A fitted model's guesses for possibly hypothetical materials (not first-principles results).

When a ZnSnAs2(110)/CdTe(110) junction is calculated with ML-r2SCAN+rVV10 (remark: this method failed a lab check), the work of separation is 0.60 J/m^2.

When an As(0001)/Cu3PSe4(010) junction is calculated with ML-r2SCAN+rVV10 (remark: this method failed a lab check), the work of separation is 0.35 J/m^2.

We ran ML-r2SCAN+rVV10 on a rhombohedral LaAlO3(10-14)/hexagonal MoTe2(0001) junction, fit 2 (remark: this method failed a lab check) and found that its work of separation is 0.39 J/m^2.

We ran ML-r2SCAN+rVV10 on Fm-3m ScS(100) on Fm-3m Xe(100) (remark: this method failed a lab check) and found that its work of separation is 0.16 J/m^2.

When a MoP(10-10)/ZrSe3(001) junction is calculated with ML-r2SCAN+rVV10 (remark: this method failed a lab check), the work of separation is 0.33 J/m^2.

We ran ML-r2SCAN+rVV10 on a Ru(10-10)/MgGeAs2(001) junction (remark: this method failed a lab check) and found that its work of separation is 3.24 J/m^2.

We ran ML-r2SCAN+rVV10 on a LiCl(100)/HgCdTe2(001) [zincblende (100)] junction (remark: this method failed a lab check) and found that its work of separation is 0.19 J/m^2.

We ran ML-r2SCAN+rVV10 on a Ca3SiO(110)/MnPS3(001) junction (remark: this method failed a lab check) and found that its work of separation is 0.89 J/m^2.

When a PbF2(111)/TiAlN2(001) [rock salt (100)] junction is calculated with ML-r2SCAN+rVV10 (remark: this method failed a lab check), the work of separation is 1.83 J/m^2.

When R-3m Sb2Te3(0001) on I-4 Ti3Ge(101) is calculated with ML-r2SCAN+rVV10 (remark: this method failed a lab check), the work of separation is 2.14 J/m^2.

We ran ML-r2SCAN+rVV10 on Pm-3m TmTl(100) on P63/mmc LiO(11-20) (remark: this method failed a lab check) and found that its work of separation is 6.96 J/m^2.

When an Y2C3(100)/trigonal SiO2(10-10) junction, fit 3 is calculated with ML-r2SCAN+rVV10 (remark: this method failed a lab check), the work of separation is 2.88 J/m^2.